Machine-learning estimates, not calculations

Within estimated r2SCAN+rVV10, a film of P6/mmm YCo₅ (10-10) on P-3m1 MgBr₂ (0001) (remark: this method failed a lab check: work of separation) is found to have an interfacial work of separation of 0.41 J/m^2. a film of P-3m1 PtSe₂ (0001) on I4/mmm Dy₂O₂Te (101) was studied in estimated r2SCAN+rVV10 (remark: this method failed a lab check: work of separation), where its interfacial work of separation equals 0.59 J/m^2. Within estimated r2SCAN+rVV10, a film of Pnma YF₃ (101) on F-43m AlAs (111)A is found to have an interfacial work of separation of 0.86 J/m^2. a film of R3m NiS (10-11) on Fm-3m Al (111) was studied in estimated r2SCAN+rVV10, where its interfacial work of separation equals 1.95 J/m^2. Within estimated r2SCAN+rVV10, a film of I4₁md NbP (001) on I4/mmm La₂BiO₂ (101) is found to have an interfacial work of separation of 2.32 J/m^2. a film of P4/mmm FePt (001) on I4/mmm Sr₂TiO₄ (001) was studied in estimated r2SCAN+rVV10 (remark: this method failed a lab check: work of separation), where its interfacial work of separation equals 0.72 J/m^2. a film of P6₃/mmc Dy (10-11) on P4/mmm PdHg (110) was studied in estimated r2SCAN+rVV10, where its interfacial work of separation equals 2.68 J/m^2. a film of Pm-3m FeCo (110) on Fm-3m ZrC (100) was studied in estimated r2SCAN+rVV10, where its interfacial work of separation equals 2.95 J/m^2. Within estimated r2SCAN+rVV10, a film of Cmcm NiB (110) on P4/mmm TiAlN₂ (110) [rock salt (100)] is found to have an interfacial work of separation of 2.31 J/m^2. Within estimated r2SCAN+rVV10, a film of Fm-3m Al (110) on Im-3m Cr (110) is found to have an interfacial work of separation of 3.64 J/m^2. a film of P6₃/mmc AlTi₄N₃ (0001) on R-3m CaGa₂As₂ (10-14) was studied in estimated r2SCAN+rVV10 (remark: this method failed a lab check: work of separation), where its interfacial work of separation equals 2.55 J/m^2. the Pt (111)/WSi₂ (001) interface was studied in estimated r2SCAN+rVV10 (remark: this method has passed no lab check, and failed one on pairs that react), where its interfacial work of separation equals 4.87 J/m^2. Within estimated r2SCAN+rVV10, a film of I4₁/amd TaBO₄ (100) on I4₁/a CaWO₄ (101) is found to have an interfacial work of separation of 0.83 J/m^2. Within estimated r2SCAN+rVV10, a film of Fm-3m Ir₂P (100) on I-42d AgAlS₂ (101) (remark: this method failed a lab check: work of separation) is found to have an interfacial work of separation of 2.28 J/m^2. Within estimated r2SCAN+rVV10, Pt(001) on Y-ended YB2(11−21) (aluminium diboride structure) (remark: this method has passed no lab check, and failed one on pairs that react) is found to have an interfacial work of separation of 4.15 J/m^2. a film of Pna2₁ ZnSiN₂ (010) on P6₃mc InN (0001)B was studied in estimated r2SCAN+rVV10, where its interfacial work of separation equals 1.93 J/m^2. a film of Fm-3m Co₂FeAl (110) on Pa-3 MgTe₂ (110) was studied in estimated r2SCAN+rVV10 (remark: this method failed a lab check: work of separation), where its interfacial work of separation equals 1.99 J/m^2. Within estimated r2SCAN+rVV10, a film of P-3m1 Li₂CeP₂ (0001) on Pnma PbBr₂ (001) is found to have an interfacial work of separation of 0.37 J/m^2. Within estimated r2SCAN+rVV10, a film of Pm-3m TbHg (111) on R-3m B₆O (0001) (remark: this method failed a lab check: work of separation) is found to have an interfacial work of separation of 3.5 J/m^2. Within estimated r2SCAN+rVV10, a film of Cmcm TiSi₂ (021) on Fm-3m KBr (110) (remark: this method failed a lab check: work of separation) is found to have an interfacial work of separation of 0.3 J/m^2. Within estimated r2SCAN+rVV10, P6/mmm AlB2(0001) on P63/mmc Ru2B3(10-11) is found to have an interfacial work of separation of 4.04 J/m^2. Within estimated r2SCAN+rVV10, a film of P6/mmm LaGa₂ (0001) on P6/mmm SrPd₅ (10-10) is found to have an interfacial work of separation of 3.81 J/m^2. Within estimated r2SCAN+rVV10, a film of P4/mmm TiAlN₂ (001) [rock salt (100)] on R3m Sb₂TeSe₂ (0001) (remark: this method failed a lab check: work of separation) is found to have an interfacial work of separation of 0.89 J/m^2. a film of R-3m PtCoO₂ (01-12) on I4/mmm VNi₃ (101) was studied in estimated r2SCAN+rVV10, where its interfacial work of separation equals 4.11 J/m^2. Within estimated r2SCAN+rVV10, a film of Fm-3m HfN (100) on Fddd TiSi₂ (010) is found to have an interfacial work of separation of 2.01 J/m^2. Within estimated r2SCAN+rVV10, a film of Pm-3m FeNi₃ (111) on Pm-3m NdZn (111) is found to have an interfacial work of separation of 3.4 J/m^2. I41/amd YSi2(001) on Pm-3m PbTiO3(100) was studied in estimated r2SCAN+rVV10 (remark: this method failed a lab check: work of separation), where its interfacial work of separation equals 1.5 J/m^2. Within estimated r2SCAN+rVV10, a film of P4/nmm AgLaOS (102) on P-3m1 CaMg₂Sb₂ (0001) is found to have an interfacial work of separation of 1.11 J/m^2. Within estimated r2SCAN+rVV10, P63/mmc MnSb(10-10) on Pm-3m ScRh3(100) is found to have an interfacial work of separation of 3.23 J/m^2. Within estimated r2SCAN+rVV10, a film of Pm-3m Ca₃BiN (110) on F-43m LuNiSb (110) is found to have an interfacial work of separation of 1.09 J/m^2. Fm-3m Co2MnSn(110) on Pm-3m FeRh(110) was studied in estimated r2SCAN+rVV10, where its interfacial work of separation equals 4.04 J/m^2. a film of Pm-3m ThTe (100) on Pnma Ir₂Si (100) was studied in estimated r2SCAN+rVV10, where its interfacial work of separation equals 6.09 J/m^2.